Machine-learning estimates, not calculations

## fluorite CaF$_{2}$ (110)/rhombohedral B$_{6}$As (10-11) interface
ML-predicted r2SCAN+rVV10 results
work of separation per unit area: 0.36 J/m²

## Ce(001) on SiC(11−20) (4H structure)
ML-predicted r2SCAN+rVV10 results
remark: this method failed its lab check
interface separation energy: 3.23 J/m²

## hexagonal Hf$_{2}$S (10-12)/tetragonal Ti$_{4}$O$_{5}$ (001) interface
ML-predicted r2SCAN+rVV10 results
work of separation per unit area: 2.6 J/m²

## cubic InSb (110)/monoclinic LaTaO$_{4}$ (100) interface
ML-predicted r2SCAN+rVV10 results
work of separation per unit area: 0.45 J/m²